crystal, functional, remark, result
InAlAs (In fraction 0.625)/CdS heterostructure on InP(001), ML-HSE06 with spin–orbit coupling, this method failed a lab check, hole barrier from the first layer into the second 1.2 eV
AlAsSb (Sb fraction 0.4375)/In0.6875Al0.125Ga0.1875As0.3125P0.6875 heterostructure on InP(001), ML-HSE06 with spin–orbit coupling, this method failed a lab check, electron barrier from the first layer into the second -0.5 eV